Estimates, from a fitted model

Columns: ML-estimated fundamental gap [electron volts]; ML-estimated volume per atom [Å³]; ML-estimated enthalpy of formation from the elements [eV/atom]; ML-estimated static relative permittivity
Mn0.99B0.01O2: 0.93 9.6 -1.83 24
Ag4PbSe3: 0.61 23 -0.21 29
CuC0.952S0.952N0.9Br0.1: 3.75 17.3 0.14 5.2
HoPt3Br9: 2.08 29 -0.87 6.5
Cd4GeO6: 2.64 13.1 -1.51 12
Ce2GeCl3: 1.53 27 -2.14 13
Nd3Mg3As7O9: 1.76 16.7 -2.20 15
Na0.95Li0.05InTe2O6: 4.06 14.8 -1.49 13
BO3Sm0.92Tb0.08: 6.08 11.7 -3.42 13
KErTe2O6: 3.72 17.1 -2.06 11
Tb4Zr(SO)4: 2.09 17.3 -3.14 21
Li6WO4: 3.14 9.3 -2.00 11
Ta2CuBiS6: 0.70 21 -0.83 34
TmCu3S3: 1.62 17.5 -1.02 14
cubic InP0.997N0.003 [No. 216]: 1.32 25 -0.35 13
Li2Zn0.7Hg0.3I4: 3.27 34 -1.07 6.4
BaMg2As2: 1.55 27 -1.09 14
Bi2S2.7Se0.3: 0.99 26 -0.32 90
CdCu2Sn0.75Ba0.25Se4: 1.13 25 -0.54 12
BaB4Se7: 2.79 21 -0.63 11
NaGaGeSe4: 2.46 27 -0.73 9
La1.9Pr0.1CoTiO6: 1.55 12.3 -3.21 28
RbDyHgS3: 3.05 26 -1.47 13
Re2CoO4: 1.49 11.3 -1.49 13